{"compound": "In4RuY5", "space_group": "No. 123", "method": "ML-DFT-r2SCAN", "transport spin polarization [%]": 4}
{"compound": "Zr4NSe3", "space_group": "No. 65", "method": "ML-DFT-r2SCAN", "ρ0λ product [×10⁻¹⁶ Ω m²]": 22.6}
{"compound": "DyAlO3", "space_group": "Pnma", "method": "ML-DFT-r2SCAN", "Poisson's ratio": 0.253}
{"compound": "Cu2DyO5", "space_group": "No. 55", "method": "ML-r2SCAN+U", "CB1–CB2 separation within the CBM spin channel [eV]": 0.02}
{"compound": "Ba4GeCl10", "space_group": "No. 87", "method": "ML-r2SCAN + spin-orbit coupling", "valence-band spin-splitting coefficient α [eV Å]": 0.0000}
{"compound": "CuHf9Lu12Y2O40", "space_group": "No. 13", "method": "ML-DFT-r2SCAN", "density of states effective mass for electrons [m_e]": 8.6}
{"compound": "Lu2La4AsS4Cl7", "space_group": "No. 4", "system": "neutral chlorine-site vacancy, Cl-rich growth conditions", "method": "ML-DFT-r2SCAN", "unrelaxed E_form [eV]": 4.63}
{"compound": "rhombohedral CaPdF6(01-12)/orthorhombic InGaN2(100) [wurtzite (11-20)]", "method": "ML-r2SCAN+rVV10", "interface dipole [eV]": 1.27}
{"compound": "MoTi2Hf4O14", "space_group": "No. 166", "method": "ML-DFT-r2SCAN", "effective LO phonon energy ħω_LO [meV]": 71.2}
{"compound": "Co8VAu", "space_group": "No. 187", "method": "ML-DFT-r2SCAN", "net spin moment [μB/atom]": 1.165}
{"compound": "Cu3MnMg3Cs3Te7", "space_group": "No. 12", "system": "at T = 300 K", "method": "ML-DFT-r2SCAN", "lattice thermal conductivity along the c axis [W/mK]": 0.49}
{"compound": "Cs2NaScF6", "space_group": "R-3m", "method": "ML-DFT-r2SCAN", "IR intensity summed over all modes [km/mol]": 2385}